Surrogate-model predictions for real and hypothetical materials.

Calculations on In2Se5Te [P-1] with ML-r²SCAN and r²SCAN+rVV10 yield a static dielectric constant of 23.

Calculations on the (10-10) surface of Ba4Cr2US9 [P321] (from the bulk band edges) with ML-r²SCAN+rVV10 yield an ionization potential of 3.7 eV.

With ML-HSEsol, we obtain for AgBr19Cs8Rb4Te [P1] a high-frequency dielectric constant of 3.0.

Calculations on amorphous Hf48Al35Co17 oxide with ML-r²SCAN+rVV10 (remark: a learned potential made the glass) yield a ρ of 7.1 g cm⁻³.

Calculations on the (110) surface of Dy3Ga5O12 [Ia-3d] with an ML model of the study of adsorption in HSE06 (starting from r²SCAN's structures) yield an OH adsorption energy (HSE06) of 0.1 eV.

With ML-DFT (r2SCAN), we obtain for O2Rb2SSn [Cmcm] an electron effective mass m* of 0.4 m0.

With ML-r²SCAN+rVV10, we obtain for cubic cobalt disilicide (110) on top of cubic ScRh3(100), fit 2 (remark: this method failed a lab check) a work of separation of 4.8 J/m2.

Calculations on a neutral vacant S site (VS) in Ag2CdS4Sn [P-42m] (S-rich growth conditions) with ML-DFT (r2SCAN) yield an energy of formation of 1.6 eV.

Calculations on Y2RhIr3Ga4 [P-4m2] with ML-DFT (r2SCAN) yield an estimated band gap of 0.0 eV.

With an ML model of the study of a defect (r²SCAN, against HSE06's band edges), we obtain for Si on B's site in B2CS [I-42d] (remark: further charges may be stable) a defect formation energy at mid-gap under the most favorable growth conditions of 1.8 eV.

With ML-r²SCAN+rVV10 with HSE06 band edges, we obtain for a substitutional Ti impurity at the Ga site (TiGa) in Ag2GaInTe4 [I-4] (remark: further charges may be stable) a trap level Et − Ev (0/-) of 1.1 eV.

Calculations on the (101) surface of Si2Y3 [P4/mbm] with ML-r²SCAN+rVV10 yield a surface energy per unit area of 1.5 J/m2.

With ML-DFT (r2SCAN), we obtain for Al alloyed with I (T = 700 K) a Gibbs free energy of grain boundary segregation of -1.8 eV.

Calculations on amorphous Si63Y26B11 oxide with ML-r²SCAN with HSE06's shift (remark: a learned potential made the glass; this method failed a lab check) yield an estimated optical gap E_opt from Tauc extrapolation of 6.6 eV.

Calculations on RbLi6SnO6 [R-3m] with ML-hybrid DFT (HSE06) yield an estimated band gap of 0.0 eV.

With ML-HSE06 + SOC, we obtain for the Mg0.1875Zn0.8125O/In0.0625Al0.1875Ga0.75N heterojunction grown on In0.125Ga0.875N(0001) (remark: this method failed a lab check) a VBO (Mg0.1875Zn0.8125O − In0.0625Al0.1875Ga0.75N) of 0.0 eV.

Calculations on orthorhombic Sr3GeO(100)/rhombohedral copper aluminum oxide (01-12) with ML-r²SCAN+rVV10 with HSE06 band edges yield a VBO (Sr3GeO − CuAlO2) of 3.0 eV.

Calculations on W3V on amorphous HfO2 with ML-DFT (r2SCAN) (remark: a learned potential made the glass; this method failed a lab check) yield an effective work function of 3.8 eV.

Calculations on a film of a-La0.6Sm0.4O0.91N0.39 on gallium nitride with ML-r²SCAN with hybrid band edges (remark: a learned potential made the glass; this method failed a lab check; 4f levels left out) yield a ΔEc (barrier for electrons) of 0.6 eV.

Calculations on Va_Ba migration in BaCa4S5 [I4/mmm] (ion charge: 2, path: the easiest) with ML-HSE06 on a learned potential's paths yield an Em of 1.4 eV.

With ML-RPBE, we obtain for the (100) surface of CuP2S6 [C2/c] an energy of hydrogen adsorption with the revised Perdew–Burke–Ernzerhof (RPBE) functional of 0.0 eV.

With ML-r²SCAN+rVV10 with HSE06 band edges, we obtain for a film of gold(001) on tantalum pentoxide (100) a Schottky barrier height for electrons of 0.8 eV.

With ML-r²SCAN+rVV10, we obtain for tetragonal bismuth oxybromide (001) on top of tetragonal Hf3Ge2(100) (remark: this method failed a lab check) a work of separation of 0.9 J/m2.

With ML-r²SCAN+rVV10 with HSE06 band edges, we obtain for cubic ruthenium monosilicide (110) with a cubic platinum(110) overlayer (remark: this method failed a lab check) a Schottky barrier height for electrons of 0.4 eV.